Estimates, from a fitted model

# ML-estimated atomic volume [Å³]; ML-estimated Debye temperature θ_D [kelvin]; ML-estimated highest phonon frequency [cm⁻¹]
Sc4NbGa3 = 19.8 350 267
GeCu4O6 = 11.3 380 744
K10C2S2Br2N4O = 25 220 1668
CsV(SeO4)2 = 16.4 250 1005
Pr3NiBCl3 [P21/m] = 23 250 579
K3La3As4S16 = 26 220 436
Sm2InAgO5 [P-4b2] = 14.6 330 613
C5H6O4PSBr = 12.6 230 3281